Rough figures, taken from calculations and perturbed at random.

Result for the (Al_Ge–In_Ge) defect complex in germanium-I, approximate r2SCAN level, lowest obtained energy ΔE_min at 5.68 Å defect spacing and charge -2, measured from the closest-pair configuration: about -0.6 eV.
Evaluating the lowest obtained energy ΔE_min at 4.63 Å defect spacing and charge -2, measured from the closest-pair configuration for the (N_O–Sc_Zr) defect complex in monoclinic zirconium(IV) oxide (P2_1/c) with approximate r2SCAN gives about -0.24 eV.
Modelling the (S_N–Sn_Ga) defect complex in wurtzite gallium mononitride (P6_3mc) with approximate r2SCAN, one finds that the lowest obtained energy ΔE_min at 3.73 Å defect spacing and charge +2, measured from the closest-pair configuration is -0.36 eV.
Evaluating the lowest obtained energy ΔE_min at 4.37 Å defect spacing and charge -2, measured from the closest-pair configuration for the (Li_Al–Sc_Al) defect complex in 2H-aluminium nitride with approximate r2SCAN gives 0.01 eV.
For reference, the approximate r2SCAN lowest obtained energy ΔE_min at 2.95 Å defect spacing and charge 0, measured from the closest-pair configuration for the (Ge_C–Si_C) defect complex in cubic diamond (carbon) is -3.11 eV.
The entry for the (Ge_C–Mg_C) defect complex in diamond (carbon) records the approximate r2SCAN lowest obtained energy ΔE_min at 2.95 Å defect spacing and charge -2, measured from the closest-pair configuration as -1.89 eV.
What does approximate r2SCAN give for the lowest obtained energy ΔE_min at 4.54 Å defect spacing and charge -3, measured from the closest-pair configuration of the (La_Hf–Mg_Hf) defect complex in monoclinic hafnium(IV) oxide (P2_1/c)? about 0.02 eV.
As for Cd on Ga's site next to Si on Ga's site in zinc-blende GaP (F-43m), the lowest obtained energy ΔE_min at 5.45 Å defect spacing and charge 0, measured from the closest-pair configuration with approximate r2SCAN comes out at 0.0 eV.
Approximate r2SCAN lowest obtained energy ΔE_min at 4.71 Å defect spacing and charge -2, measured from the closest-pair configuration for In on Ge's site next to In on Ge's site in diamond-cubic Ge (Fd-3m): -0.58 eV.
In this work, the lowest obtained energy ΔE_min at 4.54 Å defect spacing and charge -2, measured from the closest-pair configuration for La on Hf's site next to Y on Hf's site in monoclinic HfO2 (P21/c) at the approximate r2SCAN level is -0.13 eV.
In the approximate r2SCAN description of the (Al_Zn–F_O) defect complex in wurtzite zinc monoxide, the lowest obtained energy ΔE_min at 4.57 Å defect spacing and charge +2, measured from the closest-pair configuration is about -0.6 eV.
For the lowest obtained energy ΔE_min at 4.33 Å defect spacing and charge +2, measured from the closest-pair configuration for the (F_O–Zr_Al) defect complex in α-aluminum(III) oxide, the approximate r2SCAN value is about -0.4 eV.
The value we adopt for the approximate r2SCAN lowest obtained energy ΔE_min at 4.84 Å defect spacing and charge 0, measured from the closest-pair configuration of the (V_O–V_Sr) defect complex in tetragonal strontium titanium trioxide (remark: sensitive to the host's soft mode; the perfect host can distort, which the reference lacks) is about -0.1 eV.
Result for the (Mg_Zr–V_O) defect complex in monoclinic zirconium(IV) oxide, approximate r2SCAN level, lowest obtained energy ΔE_min at 3.96 Å defect spacing and charge 0, measured from the closest-pair configuration: 1.06 eV.
Within the approximate r2SCAN approximation, the lowest obtained energy ΔE_min at 3.56 Å defect spacing and charge +1, measured from the closest-pair configuration for the (Al_C–S_C) defect complex in cubic diamond (carbon) takes the value about 1.14 eV.
The lowest obtained energy ΔE_min at 4.8 Å defect spacing and charge 0, measured from the closest-pair configuration for the (C_As–Sn_In) defect complex in CuAu-I ordered In0.5Ga0.5As (P-4m2, an ordered alloy), according to approximate r2SCAN, is 0.06 eV.
